Output of a DFT surrogate (not simulated directly)

Compound  Space group  System  Method  Coherences' conductivity κC as a percentage of total lattice thermal conductivity
orthorhombic YNbRh2Bi2  Pmn21  at a temperature of 300 K  ML-r2SCAN  1.9